Surrogate-model predictions

[estimated hybrid DFT (HSE06)] cubic magnesium oxide in Fm-3m, nearest-neighbor F_O–Mn_i pair: binding energy of the complex for Fermi level at the valence band maximum (positive = bound) = -1.65 eV
[surrogate hybrid DFT (HSE06)] alpha-quartz silica in P3_221, nearest-neighbor Br_O–N_O pair: binding energy of the complex for Fermi level at the conduction band minimum (positive = bound) = -0.47 eV